Surrogate-model predictions

Q: What does ML-predicted HSE06 give for the nearest-neighbour pair of a vacancy on the As sublattice and the Fe-on-Ga substitution in zinc-blende GaAs (F-43m)?
A: The Fermi-level-dependent binding energy at the conduction band's bottom is 0.46 eV.

Task: estimate the ML-HSE06 result for the +4 state of Hf_C–V_C pair in 4H-SiC.
Answer: long-range migration barrier 5.21 eV

Q: What does estimated HSE06 give for substitutional Li on the Ga sublattice paired with a Cr_i interstitial in wurtzite GaN?
A: The binding energy (attraction positive) for Li_Ga(-2) + Cr_i(+1) → Li_Ga–Cr_i(-1) is 2.11 eV.

Q: What does estimated HSE06 give for the Se_Si-Li_i complex in diamond cubic Si (remark: shallow levels aren't counted)?
A: The CBM-referenced depth of ε(+2/+1) is 0.96 eV.

Task: estimate the estimated HSE06 result for a complex of Sc occupying one Ga site and one Ti atom in place of a host Ga atom at nearest-neighbour separation in monoclinic Ga2O3.
Answer: binding energy for all-neutral constituents 0.05 eV

Q: What does ML-predicted HSE06 give for the K_Ti-N_O complex in rutile TiO2?
A: The energy released by the reaction K_Ti(-3) + N_O(+2) → K_Ti–N_O(-1) is 0.83 eV.

Q: What does ML-estimated HSE06 give for substitutional Sn on the Zn sublattice next to a Li interstitial in zinc-blende ZnSe?
A: The fixed-charge binding energy for Sn_Zn(0) + Li_i(+1) → Sn_Zn–Li_i(+1) is 0.27 eV.

Task: estimate the ML-estimated HSE06 result for the Ge_Al-Sn_Al complex in corundum (Al2O3) (remark: shallow levels aren't counted).
Answer: -2/-4 ionization level above the VBM 7.93 eV

Q: What does ML-estimated HSE06 give for the Sn_La-F_i pair in hexagonal La2O3?
A: The reaction energy gain for Sn_La(-1) + F_i(-1) → Sn_La–F_i(-2) is 0.25 eV.

Q: What does surrogate HSE06 give for a complex of the Be_Hf substitutional defect and one C atom in place of a host O atom at nearest-neighbour separation in polar orthorhombic HfO2?
A: The binding energy with pair and constituents neutral is 6.04 eV.

Q: What does surrogate HSE06 give for tin in place of one silicon atom beside a C_Si substitution in β-Si3N4 (P63/m) (remark: shallow levels aren't counted)?
A: The charge transition level (0/-2) below the conduction band minimum is 1.83 eV.

Task: estimate the surrogate HSE06 result for Be at a site normally held by Sn in the first coordination shell of Na occupying one Sn site in tetragonal SnO.
Answer: fixed-charge binding energy (q = -1) 0.36 eV

Task: estimate the estimated HSE06 result for vacancy-assisted Cl on O sites (with V_O) with charge +3 in Y3Al5O12 (Ia-3d) (garnet).
Answer: energy barrier for diffusion (excluding formation) 1.8 eV

Q: What does surrogate HSE06 give for interstitial F, q = +1 in orthorhombic Si2N2O?
A: The migration barrier is 1.85 eV.

Q: What does ML-predicted HSE06 give for a single N atom replacing As paired with N on the As sublattice at nearest-neighbour distance in zinc-blende BAs (remark: shallow levels aren't counted)?
A: The 0/-1 level relative to the VBM is 1.43 eV.

Task: estimate the surrogate HSE06 result for W on In's site next to a vacancy of O in bixbyite In2O3.
Answer: neutral binding energy 0.15 eV